Estimates for ideal, clean interfaces

ML-estimated r²SCAN+rVV10 run on Fm-3m Ag(100) on Cmcm FeAl6(001) finished: separation work = 2.07 J m⁻²